# Values estimated by a neural network for known or invented materials (not simulated directly)

Q: What does ML-r²SCAN+rVV10 give for orthorhombic Ba₃BAsS₇ (space group Pnma, #62)?
A: The estimated bandgap is 1.82 eV.